Surrogate-model predictions

* polar orthorhombic hafnium oxide (Pca2₁), complex of a Re-on-Hf substitution and a F-on-O substitution (ReHf–FO): surrogate HSE06 pair binding energy ((F_{O}–Re_{Hf})¹⁺ formed from F_{O}¹⁺ + Re_{Hf}⁰, > 0 is attractive) 0.02 eV